Properties predicted by machine learning for real and hypothetical materials (not first-principles results):

amorphous Al54Mg25Ta21 oxide by ML-r2SCAN meta-GGA (remark: a learned potential made the glass) -> formation energy -3.0 eV/atom